Estimates for ideal, clean interfaces

[ML-estimated r2SCAN+rVV10] orthorhombic FeAl6(111)/monoclinic NbSe3(001) interface: work of separation = 1.08 J/m²
[ML-estimated r2SCAN+rVV10] In(101) on V-ended V2AlC(0001) (211 MAX structure) (remark: this method has passed no lab check, and failed one on pairs that react): work of separation = 3.12 J/m²
[ML-estimated r2SCAN+rVV10] I4/mcm Co2B(110) on P212121 BaGeO3(001) (remark: this method failed a lab check: work of separation): work of separation = 1.06 J/m²
[ML-estimated r2SCAN+rVV10] monoclinic BiO2(100)/orthorhombic Ge2ON2(110) interface: work of separation = 1.86 J/m²
[ML-estimated r2SCAN+rVV10] P63/mmc Co(0001) on Pbam Y4C5(100): work of separation = 2.06 J/m²
[ML-estimated r2SCAN+rVV10] rhombohedral NiS(11-20)/zircon-type NbBO4(100) interface (remark: this method failed a lab check: work of separation): work of separation = 0.96 J/m²
[ML-estimated r2SCAN+rVV10] cubic ScSe(100)/Cu3Au-type HfIr3(100) interface: work of separation = 3.42 J/m²
[ML-estimated r2SCAN+rVV10] hexagonal Co(10-11)/tetragonal AlInAs2(001) [zincblende (100)] interface (remark: this method failed a lab check: work of separation): work of separation = 1.75 J/m²
[ML-estimated r2SCAN+rVV10] B2 PrHg(100)/tetragonal Zr2Ni(211) interface: work of separation = 2.82 J/m²
[ML-estimated r2SCAN+rVV10] tetragonal MoSi2(101)/orthorhombic SiSe2(010) interface (remark: this method failed a lab check: work of separation): work of separation = 0.37 J/m²
[ML-estimated r2SCAN+rVV10] orthorhombic Ru2Si(010)/hexagonal Re(10-11) interface: work of separation = 5.38 J/m²
[ML-estimated r2SCAN+rVV10] Pnma PtGe(101) on F-43m CuCl(110) (remark: this method failed a lab check: work of separation): work of separation = 0.96 J/m²
[ML-estimated r2SCAN+rVV10] tetragonal NbPd3(112)/hexagonal Nb2GaC(0001) interface: work of separation = 4.67 J/m²
[ML-estimated r2SCAN+rVV10] Au(111)/FeB-structured ZrSi(111) interface (remark: this method has passed no lab check, and failed one on pairs that react): work of separation = 2.77 J/m²
[ML-estimated r2SCAN+rVV10] R-3m CuRhO2(11-20) on P63mc BeO(10-10): work of separation = 1.22 J/m²
[ML-estimated r2SCAN+rVV10] tetragonal TiAl(110)/orthorhombic ThSe2(100) interface (remark: this method failed a lab check: work of separation): work of separation = 1.14 J/m²
[ML-estimated r2SCAN+rVV10] cubic GaAs(111)B/rhombohedral RbLuSe2(0001) interface: work of separation = 0.54 J/m²
[ML-estimated r2SCAN+rVV10] B1 HoS(100)/tetragonal MgAs4(100) interface (remark: this method failed a lab check: work of separation): work of separation = 1.03 J/m²
[ML-estimated r2SCAN+rVV10] tetragonal Pt2Si(100)/hexagonal AlN(10-10) interface (remark: this method failed a lab check: work of separation): work of separation = 2 J/m²
[ML-estimated r2SCAN+rVV10] orthorhombic PdSi(111)/orthorhombic WTe2(001) interface: work of separation = 0.98 J/m²
[ML-estimated r2SCAN+rVV10] I4/mmm SrGa4(103) on Pmmn TaNi3(001): work of separation = 2.93 J/m²
[ML-estimated r2SCAN+rVV10] Fm-3m SrF2(111) on R-3m Sr3P2O8(0001): work of separation = 0.38 J/m²
[ML-estimated r2SCAN+rVV10] rhombohedral MgAl2Se4(0001)/cubic SrTiO3(100) interface: work of separation = 0.33 J/m²
[ML-estimated r2SCAN+rVV10] tetragonal Mo2B(001)/orthorhombic perovskite SrNbO3(101) interface: work of separation = 4.42 J/m²